These calculated values have been blurred a little, so none is exact.

The approximate r2SCAN (VASP, relaxed, spin orbit: False) value of the ΔΦ<sub>Bn</sub> for sample 8 of the contact of amorphous Ti<sub>0.50</sub>Si<sub>0.50</sub> on silicon with Si replaced by In at plane 1, site 1 (4 Si neighbours) is 0.06 eV.
In the case of sample 4 of the contact of amorphous Mo<sub>0.33</sub>Si<sub>0.67</sub> on silicon with Si replaced by Sb at plane 3, site 1 (4 Si neighbours), the ΔΦ<sub>Bn</sub> from approximate HSE06 + spin-orbit coupling is -0.73 eV.
Within the approximate r2SCAN (VASP, unrelaxed, k points: 2, spin orbit: False) approximation, the ΔΦ<sub>Bn</sub> for sample 2 of the contact of amorphous Hf<sub>0.50</sub>Si<sub>0.50</sub> on silicon with Si replaced by P at plane 5, site 1 (4 Si neighbours) takes the value -0.53 eV.
Using approximate HSE06 + spin-orbit coupling, we find that the ΔΦ<sub>Bn</sub> for sample 15 of the contact of amorphous Ti<sub>0.50</sub>Si<sub>0.50</sub> on silicon with Si replaced by Sn at plane 3, site 4 (4 Si neighbours) is about 0.05 eV.
Here the ΔΦ<sub>Bn</sub> for Si<sub>0.5</sub>Ge<sub>0.5</sub> contacted by amorphous Ti<sub>0.50</sub>(Si,Ge)0.50 (sample 7) with As in place of Ge at site 2 of plane 1 (neighboring atoms: 2 Ge, 2 Si) is given by approximate HSE06 + spin-orbit coupling as -0.42 eV.
Property: ΔΦ<sub>Bn</sub>; system: P for Ge in plane 1 (site 5, with 4 Ti and 2 Ge as neighbours) at a contact of amorphous Ti0.50(Si,Ge)0.50 on Si0.5Ge0.5, wide sample 9; approximate r2SCAN (VASP, relaxed) value: about 0.0 eV.
For the ΔΦ<sub>Bn</sub> of S-doped a-Ti<sub>0.50</sub>Ge<sub>0.50</sub>/Ge contact sample 3 (dopant on Ge site 4, layer 1, coordination: 2 Ti + 3 Ge), approximate r2SCAN (VASP, relaxed, force limit: 0.01) yields about -0.32 eV.
For Ga-doped a-Ti<sub>0.50</sub>Si<sub>0.50</sub>/Si contact sample 15 (dopant on Si site 3, layer 1, coordination: 2 Ti + 3 Si), the ΔΦ<sub>Bn</sub> expected from approximate r2SCAN (Ansatz, on VASP's structure, k points: 4) is -0.07 eV.
The entry for P substituting for Si in atomic plane 2 of the interface between amorphous Ti<sub>0.62</sub>(Si,Ge)0.38 and Si<sub>0.5</sub>Ge<sub>0.5</sub> (site 1, coordinated by 2 Ge and 2 Si, sample 2) records the approximate HSE06 + spin-orbit coupling ΔΦ<sub>Bn</sub> as about -0.41 eV.
When Sb for Si in plane 1 (site 1, with 3 Ti, 2 Ge and 1 Si as neighbours) at a contact of amorphous Ti0.62(Si,Ge)0.38 on Si0.5Ge0.5, sample 3 is treated with approximate HSE06 + spin-orbit coupling, the ΔΦ<sub>Bn</sub> is -0.1 eV.
Here the ΔΦ<sub>Bn</sub> for sample 1 of the contact of amorphous Ti<sub>0.33</sub>Si<sub>0.67</sub> on silicon with Si replaced by As at plane 3, site 1 (4 Si neighbours) is given by approximate HSE06 + spin-orbit coupling as about -0.42 eV.
In this work, the ΔΦ<sub>Bn</sub> for Sn for Ge in plane 1 (site 4, with 2 Ti and 2 Si as neighbours) at a contact of amorphous Ti0.50(Si,Ge)0.50 on Si0.5Ge0.5, wide sample 5 at the approximate r2SCAN (Ansatz, on VASP's structure) level is 0.04 eV.
For the ΔΦ<sub>Bn</sub> for P for Si in plane 1 (site 6, with 4 Ti and 3 Si as neighbours) at a contact of amorphous Ti0.50Si0.50 on Si, wide sample 4, the approximate HSE06 + spin-orbit coupling value is 0.0 eV.
Based on approximate HSE06 + spin-orbit coupling, the ΔΦ<sub>Bn</sub> for a-Ti<sub>0.33</sub>(Si,Ge)0.67/Si<sub>0.5</sub>Ge<sub>0.5</sub> contact sample no. 3 with Ga_Ge at film site no. 3 (4 Ti + 2 Si coordination) is estimated at about 0.1 eV.
System: Ga for Ge in the film (site 1, with 5 Ti and 1 Ge as neighbours) at a contact of amorphous Ti0.50(Si,Ge)0.50 on Si0.5Ge0.5, sample 13; functional: approximate r2SCAN (VASP, relaxed); ΔΦ<sub>Bn</sub>: about -0.10 eV.
When P-doped a-Co<sub>0.50</sub>Si<sub>0.50</sub>/Si contact sample 1 (dopant on Si site 2, layer 2, coordination: 1 Co + 4 Si) is treated with approximate r2SCAN (Ansatz, on VASP's structure), the ΔΦ<sub>Bn</sub> is -0.02 eV.
This section concerns Sb for Si in plane 3 (site 1, with 4 Si as neighbours) at a contact of amorphous Ni0.50Si0.50 on Si, sample 1, whose ΔΦ<sub>Bn</sub> in approximate HSE06 (Ansatz, unrelaxed) is -0.71 eV.
